Estimates from a network trained on simulations for real and hypothetical materials.

## Zr2SiN4 [P63/mmc], (11-20) surface plane
ML-r2SCAN results
VBM depth below vacuum: 4.54 eV